Formula & Space group & System & Theory & Remark & Result \\
\hline
triclinic Co$_{2}$Hf$_{2}$O$_{7}$ & P$\bar{1}$ & (001) surface, from the bulk band edges & ML-DFT-HSE06 & - & E$_{vac}$ − E$_{VBM}$ 7.6 eV \\
LiHf2Al3 & R-3m & - & ML-DFT-r2SCAN & - & bulk modulus B 105 GPa \\
Cs3YBiSb & Pccm & - & ML-DFT-r2SCAN & - & bulk modulus B 12 GPa \\
triclinic MgVSnO$_{4}$F & P$\bar{1}$ & - & ML-r2SCAN+rVV10 & - & hole mass 6 mₑ \\
tetragonal Zn$_{7}$Fe$_{28}$RuN$_{4}$ & I4/m & (120) surface & ML-RPBE & - & ΔE_OH* (RPBE) -0.7 eV \\
Ag(111) on SiO2(001) (α-cristobalite structure) & - & - & ML-r2SCAN+rVV10 with HSE06 band edges & - & n-type Schottky barrier 3.5 eV \\
tetragonal Nb$_{3}$GaSiB$_{2}$ & I$\bar{4}$ & - & ML-DFT-r2SCAN & - & resistivity ρ at 300 K 31 μΩ-cm \\
Pm-3m RbCaF3(110) on Pmc21 AlGaN2(010) [wurtzite (10-10)] & - & - & ML-r2SCAN+rVV10 with HSE06 band edges & - & hole barrier from RbCaF$_{3}$ into AlGaN$_{2}$ -3.9 eV \\
tin/SiGe(100) & - & - & ML-DFT-r2SCAN & - & specific interfacial energy 0.5 J/m^2 \\
MgAu on Si(110), with segregated Mo & - & - & ML-r2SCAN with HSE06 band edges & this method failed a lab check & n-type Schottky barrier 0.6 eV \\
CuAu(101)/osmium dioxide (110) & - & - & ML-r2SCAN+rVV10 & this method failed a lab check & work of separation W$_{sep}$ 1.6 J/m^2 \\
Ra3Bi2TeO9 & P-3c1 & (10-10) surface, from the bulk band edges & ML-DFT-HSE06 & - & E$_{vac}$ − E$_{VBM}$ 4.5 eV \\
triclinic NaMg$_{3}$AlW$_{5}$O$_{20}$ & P$\bar{1}$ & - & ML-DFT-HSE06 & - & estimated E$_{g}$ 5.3 eV \\
hexagonal NaMgScSn$_{2}$N$_{4}$ & P6$_{3}$mc & - & ML-DFT-HSE06 & - & estimated E$_{g}$ 1.8 eV \\
orthorhombic ZnBeSe$_{2}$ & Pmn2$_{1}$ & (110) surface, from the bulk band edges & ML-DFT-HSE06 & - & E$_{vac}$ − E$_{VBM}$ 6.2 eV \\
C in Ru at 600 K & - & - & ML-DFT-r2SCAN & - & free energy change per solute atom on segregation from the bulk to grain boundaries -1.1 eV \\